These calculated values have been blurred a little, so none is exact

Within approximate hybrid DFT (HSE06), the Si_N–Si_N center in beta-silicon nitride (remark: Si_N–Si_N(-4) may not be converged; some electrons of Si_N–Si_N(-4) may be the host's own) is found to have a binding energy (positive if they attract) (Si_N(-1) + Si_N(-1) + 2 e⁻ → Si_N–Si_N(-4)) of 0.94 eV.